ML estimates for real and hypothetical materials.

- tetragonal OsRb$_{2}$K$_{4}$Cl$_{4}$O$_{2}$F$_{4}$ in P4/nmm: ML-r2SCAN+rVV10 m$_{h}$ 15.7 m₀
- rhombohedral VIrS$_{2}$ in R$\bar{3}$m: ML-r²SCAN Drude plasma frequency 3.68 eV
- Nd4InTe3 in I4/mmm, (110) surface: ML-r²SCAN electron work function 3.09 eV
- CuGeSiO5 in P-1: ML-r2SCAN+U predicted E$_{g}$ 2.53 eV